Compound & Functional & Remark & Result \\
\hline
a-Te-Ge-Se-La (24 at.% Ge, 10 at.% Se and 7 at.% La, balance Te) & ML-r2SCAN+D3 & a learned potential made the glass & predicted gap without tail states 1.07 eV \\
a-Se-As-Te-Si-Sb (35 at.% As, 17 at.% Te, 6 at.% Si and 5 at.% Sb, balance Se) & ML-r2SCAN+D3 & a learned potential made the glass & predicted gap without tail states 1.46 eV \\
amorphous Te51Al32La17 oxynitride with 33% N & ML-DFT (r2SCAN) & a learned potential made the glass & predicted gap with tail states 2.09 eV \\
amorphous Si83Mg13Y4 oxide & ML-hybrid DFT (HSE06) & a learned potential made the glass & predicted gap with tail states 5.82 eV \\